Estimates for ideal, clean interfaces

We ran ML-r2SCAN+rVV10 on P63/mmc Cr2AlC(0001) on Pnma YCuS2(100) (remark: this method failed a lab check: work of separation) and found that its ideal work of separation is 2.21 J m⁻².

When rhombohedral TlBiTe2(0001) covered by cubic Fe(110) is calculated with ML-r2SCAN+rVV10 (remark: this method failed a lab check: work of separation), the ideal work of separation is 0.68 J m⁻².

When Pm-3m SrHg(110) on Fm-3m Li2S(110) is calculated with ML-r2SCAN+rVV10 (remark: this method failed a lab check: work of separation), the ideal work of separation is 0.88 J m⁻².

When monoclinic BiScO3(010) covered by hexagonal Sc5Si3(10-10) is calculated with ML-r2SCAN+rVV10 (remark: this method failed a lab check: work of separation), the ideal work of separation is 3.84 J m⁻².

When P63/mmc BN(0001) on P2/c ScNbO4(110) is calculated with ML-r2SCAN+rVV10, the ideal work of separation is 0.31 J m⁻².

When orthorhombic Rh2S3(100) covered by cubic ScAl3(110) is calculated with ML-r2SCAN+rVV10 (remark: this method failed a lab check: work of separation), the ideal work of separation is 2.45 J m⁻².

We ran ML-r2SCAN+rVV10 on cubic YB12(110) covered by hexagonal Mg(0001) and found that its ideal work of separation is 2.53 J m⁻².

We ran ML-r2SCAN+rVV10 on hexagonal Li3P(0001) covered by tetragonal RuO2(110) (remark: this method failed a lab check: work of separation) and found that its ideal work of separation is 1.32 J m⁻².